Machine-learning estimates, not calculations

| crystal | symmetry | system | method | remark | result |
|---|---|---|---|---|---|
| zinc-blende cadmium(II) telluride | - | Ge$_{i}$ migration, +4 charge state | ML-estimated HSE06 hybrid DFT | - | migration barrier 1.29 eV |
| α-aluminum(III) oxide | R-3c | Be$_{i}$–H$_{i}$ complex | ML-predicted HSE06 hybrid DFT | shallow levels aren't counted | transition level below conduction band (+3/+1) 4.24 eV |